Throughout this document, values are a machine-learned model's estimates of what the named functional would produce, not calculations or measurements. Some random noise has been added.

For the Sr-on-Si substitution in the first coordination shell of a single Sr atom replacing Si in SiGe, the neutral binding energy (referenced to the two isolated neutral defects, positive if pairing is favoured) at the surrogate HSE06 level of theory is 1.2 eV.
Density functional theory with surrogate HSE06 puts the pair binding energy for one Cu atom in place of a host Si atom and substitutional B on the Si site side by side in SiGe, ordered as zinc blende (the real alloy is random) (remark: all defects neutral) at 0.6 eV.
Density functional theory with surrogate HSE06 puts the defect-pair binding energy for a pair of adjacent defects in germanium comprising the B_i defect and a substitutional Ni atom (remark: all defects neutral) at 2.9 eV.
Surrogate HSE06 predicts the complex binding energy (sum of the two neutral formation energies minus that of the neutral pair) for the nearest-neighbour configuration of one Hf atom in an interstitial position and substitutional Sc on the Si site in SiGe, ordered as zinc blende (the real alloy is random) to be 2.09 eV.
For the neutral-interstitial binding energy for an extra Hf atom between lattice sites attached to a cluster of three B substituted next to a vacancy in germanium, the surrogate HSE06 value is about 5.2 eV.
